{"formula": "Co1 Ge1 Mn2 O6", "sg": "No. 146", "xc": "ML-r2SCAN+U", "bulk modulus [GPa]": 190}
{"formula": "Mo3 Nb4 W2", "sg": "No. 164", "xc": "ML-r²SCAN", "bulk modulus [GPa]": 240}
{"formula": "Fe1 Rh1 Y1", "sg": "No. 62", "xc": "ML-r²SCAN", "bulk modulus [GPa]": 120}
{"formula": "B2 Ba1 C2", "sg": "No. 127", "xc": "ML-r²SCAN", "bulk modulus [GPa]": 125}